Surrogate-model predictions for possibly hypothetical materials

ML-r2SCAN+rVV10 run on CuZn(110) on MgF2(100) (rutile structure) (remark: this method failed a lab check) finished: work of separation = 0.27 J/m²
ML-r2SCAN run on (101) Ga₂NpPd₂ surface (I4/mmm) finished: surface energy = 1.36 J/m²